Surrogate-model predictions

α-Ge, Sn_Ge-Te_Ge pair by ML-predicted HSE06 hybrid DFT → E_bind (isolated defects minus complex) for EF at midgap 0.06 eV
h-BN (P6_3/mmc), F_N-Si_B pair by ML-predicted HSE06 hybrid DFT (remark: shallow levels aren't counted) → (3+/+) level's depth below the conduction band minimum 4.94 eV
2H-MoS2 (P63/mmc), Al on Mo's site next to Fe on Mo's site by estimated HSE06 hybrid DFT → E_bind (isolated defects minus complex) for neutral defects -0.05 eV
c-Si, Sr_Si-Zn_Si pair by ML-predicted HSE06 hybrid DFT (remark: shallow levels aren't counted) → (0/−) level's depth below the conduction band minimum 0.29 eV
beta-Si3N4 (P6_3/m), Sn_Si-v_N pair by ML-HSE06 hybrid DFT → E_bind (isolated defects minus complex) for neutral defects 1.97 eV
monoclinic ZrO2, F_i-Zr_i pair by surrogate HSE06 hybrid DFT → E_bind (isolated defects minus complex) for F_i⁻ + Zr_i⁴⁺ -> (F_i–Zr_i)³⁺ 1.26 eV
ZnTe (F-43m), Br_Te-K_i pair by surrogate HSE06 hybrid DFT (remark: shallow levels aren't counted) → (+/0) level relative to the valence band maximum 2.09 eV
bixbyite In2O3 (Ia-3), Ge on In's site next to interstitial Cr by ML-HSE06 hybrid DFT → E_bind (isolated defects minus complex) for Ge_In⁺ + Cr_i³⁺ -> (Ge_In–Cr_i)⁴⁺ -0.71 eV
α-quartz SiO2 (P3_221), C_O-Re_Si pair by ML-estimated HSE06 hybrid DFT → E_bind (isolated defects minus complex) for C_O⁰ + Re_Si²⁺ -> (C_O–Re_Si)²⁺ 2.37 eV
wurtzite AlN (P6_3mc), La_Al-v_Al pair by ML-HSE06 hybrid DFT → E_bind (isolated defects minus complex) for EF at the VBM 0.59 eV
rhombohedral LaAlO3 (R-3c), Ta on Al's site next to a vacancy of Al by surrogate HSE06 hybrid DFT → E_bind (isolated defects minus complex) for Ta_Al²⁺ + v_Al⁺ -> (Ta_Al–v_Al)³⁺ 0.1 eV
4H-SiC, As_C-Cr_i pair by estimated HSE06 hybrid DFT (remark: shallow levels aren't counted) → (+/0) level's depth below the conduction band minimum 0.61 eV
ordered zinc-blende In0.5Ga0.5As, Li hopping between interstitial positions, singly positive by estimated r2SCAN meta-GGA → migration barrier 0.53 eV
HfZrO4 (Pc), Sc on Hf's site next to a vacancy of Zr, an ordered alloy by ML-predicted HSE06 hybrid DFT → E_bind (isolated defects minus complex) for EF at midgap -0.48 eV
InGaZnO4 (P2/m), Sc_Zn-Si_O pair, ordered mixed crystal by estimated HSE06 hybrid DFT (remark: shallow levels aren't counted) → (3+/2+) level relative to the valence band maximum 1.54 eV
cubic CeO2, Al_Ce-Cr_i pair by ML-HSE06 hybrid DFT → E_bind (isolated defects minus complex) for Al_Ce⁻ + Cr_i²⁺ -> (Al_Ce–Cr_i)⁺ 1.64 eV
zinc-blende CdTe, Cu hopping between interstitial positions, net charge 0 by ML-HSE06 hybrid DFT → migration barrier 0.39 eV
wurtzite GaN (P63mc), Mg on Ga's site next to Nb on Ga's site by ML-estimated HSE06 hybrid DFT → E_bind (isolated defects minus complex) for neutral defects 3.19 eV
fcc Au, migration of the Re_Au–v_Au pair by surrogate r2SCAN meta-GGA → migration barrier 1.37 eV
zircon-type HfSiO4, Al_Si-P_Hf pair by ML-predicted HSE06 hybrid DFT → E_bind (isolated defects minus complex) for Al_Si⁻ + P_Hf⁻ -> (Al_Si–P_Hf)²⁻ 0.11 eV
diamond-cubic C, B hopping between interstitial positions, net charge 0 by ML-HSE06 hybrid DFT → migration barrier 1.35 eV
B4 ZnO, Na_Zn-C_i pair by ML-estimated HSE06 hybrid DFT → E_bind (isolated defects minus complex) for EF at midgap 1.32 eV
tetragonal SrTiO3, P hopping between interstitial positions, triply positive by ML-predicted r2SCAN meta-GGA → migration barrier 1.19 eV
ferroelectric orthorhombic HfO2, Al_Hf-O_i pair by ML-estimated HSE06 hybrid DFT (remark: shallow levels aren't counted) → (−/3−) level relative to the valence band maximum 2.59 eV